ML estimates:

crystal	space group	functional	remark	r2SCAN gap with the coupling [eV]
triclinic C16H8F8I4Se2	P-1	ML-r²SCAN + spin-orbit coupling	-	2.56
monoclinic Ac2BiK3S6	C2/m	ML-r²SCAN + spin-orbit coupling	-	2.74
rhombohedral As3Ca6N	R-3	ML-r²SCAN + spin-orbit coupling	-	1.46
C11H15FN2O3Ti	P-1	ML-r²SCAN + spin-orbit coupling	-	2.97
cubic Ba2NpS4	F-43m	ML-r²SCAN + spin-orbit coupling	-	1.19
RbNa(NH2)2	P3221	ML-r²SCAN + spin-orbit coupling	-	2.45
K6Zr4Ga2Sb2O11	C2	ML-r²SCAN + spin-orbit coupling	-	1.59
cubic potassium aluminate	-	ML-r²SCAN + spin-orbit coupling	-	4.25
triclinic K6O7Sn2	P-1	ML-r²SCAN + spin-orbit coupling	-	2.84
tetragonal AgAsCa	P4	ML-r²SCAN + spin-orbit coupling	-	0.16
monoclinic K3N6O18SbTl2	P2/c	ML-r²SCAN + spin-orbit coupling	-	3.15
Rb2K2ZrPo4	P-42c	ML-r²SCAN + spin-orbit coupling	-	1.43
tetragonal FIK6O2	P4/mmm	ML-r²SCAN + spin-orbit coupling	-	1.42
Na2Mo2O5(TeO3)2	C2/c	ML-r²SCAN + spin-orbit coupling	-	3.04
monoclinic BeK2P2S10Sn2	Cm	ML-r²SCAN + spin-orbit coupling	-	2.16
EuTmMg2CuSe2S3	P-1	ML-r²SCAN + spin-orbit coupling	4f levels left out	0.32